Calculated results with some random noise added

Task: estimate the approximate HSE06 result for a pair made of a N atom occupying an O lattice site and a N atom occupying an O lattice site in m-ZrO2 (remark: N_O–N_O(+6) may not be converged).
Answer: binding energy (positive if they attract) (Fermi level at the host's own trapped hole's level) -2.64 eV